| Formula | Space group | Theory | Result |
|---|---|---|---|
| AgCd2InSe4 | Cm | ML-r²SCAN | r2SCAN electronic dielectric constant 7.88 |
| Sr2SiSe4 | Ama2 | ML-r2SCAN and r2SCAN+rVV10 | ε∞ 5.12 |
| orthorhombic Cu3O2Te2V | Cmm2, No. 35 | ML-HSEsol | ε∞ 7.86 |
| Ca2SnGeS4 | P31 | ML-HSE06 | ε∞ 7.87 |
| tetragonal Ge4Si3Sn | I-42m, No. 121 | ML-r²SCAN | ε∞ 15.0 |
| CaNb2O6 | C2221 | ML-r2SCANh | ε∞ 4.63 |
| BaCr2SnS5 | C2/m | ML-HSE06 | ε∞ 7.73 |
| RbH3P2O6 | P-1 | ML-HSE06 | ε∞ 2.29 |
| tetragonal Cu2Ni2O11Ti2Y2 | P4/mmm, No. 123 | ML-HSE06 | ε∞ 4.96 |
| triclinic BHKO9P2Sc | P-1, No. 2 | ML-HSE06 | ε∞ 2.54 |
| orthorhombic GdNbO3 | Amm2, No. 38 | ML-HSE06, on the structure from r2SCAN | high-frequency dielectric constant (HSE06) 6.55 |
| triclinic Cu9O6P3S2Se4 | P-1, No. 2 | ML-r²SCAN | ε∞ 6.58 |
| triclinic CaIn15O48SiY15 | P1, No. 1 | ML-HSE06 | ε∞ 3.86 |
| tetragonal Pd5Sn5Ta4 | I-4, No. 82 | ML-HSE06 | ε∞ 19.2 |
| tetragonal Ag2HgI4 | I-42m, No. 121 | ML-r2SCAN and r2SCAN+rVV10 | ε∞ 5.14 |
| orthorhombic CaGa2Li4O6 | Pnnm, No. 58 | ML-HSE06 | ε∞ 3.00 |
| orthorhombic CdS3SmY | Cmcm, No. 63 | ML-r²SCAN | ε∞ 7.81 |
| Se2O3F2 | P-1 | ML-HSE06 | ε∞ 3.17 |
| Ni2GeS4 | Pnma | ML-HSE06 | ε∞ 7.89 |
| monoclinic Al4O8U | C2/m, No. 12 | ML-HSE06 | ε∞ 3.43 |
| monoclinic B7H36P7Si6 | C2, No. 5 | ML-r²SCAN | r2SCAN electronic dielectric constant 2.61 |
| orthorhombic Se4Sn3 | Pbam, No. 55 | ML-r²SCAN | r2SCAN electronic dielectric constant 10.9 |
| triclinic Ca2O8Si2Tc | P-1, No. 2 | ML-HSE06 | ε∞ 3.37 |
| hexagonal As7Mg7Na8P3Si2 | P-62m, No. 189 | ML-r2SCAN and r2SCAN+rVV10 | ε∞ 6.96 |